crystal	space group	theory	phonon-limited resistivity at 300 K [μΩ cm]
tetragonal Cs2Pd2UTe4	P4/mmm	ML-DFT-r2SCAN	110
Mo5P4	I4/m	ML-DFT-r2SCAN	42
ScZrTc4	P-3m1	ML-PBEsol + spin-orbit coupling	71
Ba4SiSnGe4	P4/mmm	ML-DFT-r2SCAN	80
NbAg3TePd15	I4/mmm	ML-DFT-PBEsol	23
cubic Fe12CoGe3	Pm-3m	ML-DFT-PBEsol	27
orthorhombic ordered Mn3Ge0.5Si0.5	Amm2	ML-DFT-r2SCAN	54
hexagonal BaZn4Al6	P-6m2	ML-DFT-PBEsol	16